- AgInTe2 (I-42d), interstitial Ag: ML-DD-RSH-CAM (remark: further charges may be stable) (+/0) level relative to the valence band maximum 1.24 eV
- SrLa2O4 (Fd-3m), Mg on La's site: ML-HSE06 (remark: further charges may be stable) (+/0) level relative to the valence band maximum 0.92 eV
- CdZnGa3As3S2 (Cmc21), Cd on the As site: ML-HSE06 (remark: further charges may be stable) (+/0) level relative to the valence band maximum 1.04 eV
- C18H30N4S2 (P-1), interstitial N: ML-r2SCAN with HSE06 band edges (remark: further charges may be stable) (+/0) level relative to the valence band maximum 0.88 eV
- TiSnSe3 (Pnma), substitutional I on the Se site: ML-DD-RSH-CAM (remark: further charges may be stable) (+/0) level relative to the valence band maximum 0.58 eV
- Mg2CdTe3 (Cc), interstitial Te: ML-r2SCAN+rVV10 with HSE06 band edges (remark: further charges may be stable) (+/0) level relative to the valence band maximum 0.49 eV
- ordered ZnTe0.25Se0.75 (P-43m), Te on the Zn site: ML-DD-RSH-CAM (remark: further charges may be stable) (+/0) level relative to the valence band maximum 0.98 eV
- Si (Fd-3m), interstitial Er: ML-r2SCAN with HSE06 band edges (remark: further charges may be stable; 4f levels left out) (+/0) level relative to the valence band maximum 0.95 eV
- Cu2CdSnSe3S (Cm), Cl on S's site: ML-HSE06 (remark: further charges may be stable) (+/0) level relative to the valence band maximum 0.73 eV
- BeSiAsP (I212121), substitutional Se on the As site: ML-r2SCAN with HSE06 band edges (remark: further charges may be stable) (+/0) level relative to the valence band maximum 1.47 eV
- BaBi2S4 (Cmcm), H in an interstitial position: ML-DD-RSH-CAM (remark: further charges may be stable) (+/0) level relative to the valence band maximum 1.48 eV
- Cd8Be3O11 (Cc), substitutional Sb on the Cd site: ML-HSE06 (remark: further charges may be stable) (+/0) level relative to the valence band maximum 2.02 eV
- ZnZrNb2O8 (P2), H in an interstitial position: ML-r2SCAN with HSE06 band edges (remark: further charges may be stable) (+/0) level relative to the valence band maximum 4.16 eV
- spinel ZnAl2S4, substitutional Eu on the Zn site: ML-r2SCAN with HSE06 band edges (remark: further charges may be stable) (+/0) level relative to the valence band maximum 1.18 eV
- Ga(ClO3)3 (P63), Ga vacancy: ML-r2SCAN with HSE06 band edges (remark: further charges may be stable) (+/0) level relative to the valence band maximum 1.74 eV
- ZrGe2O6 (C2/c), V on Zr's site: ML-HSE06 (remark: further charges may be stable) (+/0) level relative to the valence band maximum 2.12 eV
- BaSrB2O5 (P21/c), substitutional Cl on the O site: ML-r2SCAN with HSE06 band edges (remark: further charges may be stable) (+/0) level relative to the valence band maximum 4.30 eV
- Y2O3 (Ia-3), substitutional Zr on the Y site: ML-r2SCAN (remark: further charges may be stable) (+/0) level relative to the valence band maximum 4.81 eV
- Ca18Y4Sn3Sb8As12 (P-1), As on Sn's site: ML-r2SCAN+rVV10 with HSE06 band edges (remark: further charges may be stable) (+/0) level relative to the valence band maximum 0.42 eV
- HgCd2Te3 (Cmc21), H in an interstitial position: ML-HSE06 (remark: further charges may be stable) (+/0) level relative to the valence band maximum 1.05 eV
- Sr3GaP3 (Cmce), interstitial P: ML-HSE06 (remark: further charges may be stable) (+/0) level relative to the valence band maximum 0.70 eV
- CuMg2AlS4 (I-42m), substitutional Cl on the S site: ML-HSE06 (remark: further charges may be stable) (+/0) level relative to the valence band maximum 2.98 eV
- Cd2OSe (I-42d), F on Se's site: ML-HSE06 (remark: further charges may be stable) (+/0) level relative to the valence band maximum 0.80 eV
- Ta2Pd3Se8 (Pbam), substitutional W on the Ta site: ML-r2SCAN with HSE06 band edges (remark: further charges may be stable) (+/0) level relative to the valence band maximum 0.98 eV